ML estimates for materials that may not exist (not simulated directly):

amorphous Nb66Si34 oxynitride with 16% N
functional: ML-r²SCAN+rVV10
remark: a learned potential made the glass
modulus of elasticity: 83 GPa

tetragonal AlP (P4₂/mnm), (2 0 1) slab
functional: ML-DFT-r2SCAN
ionization potential (IP): 5.88 eV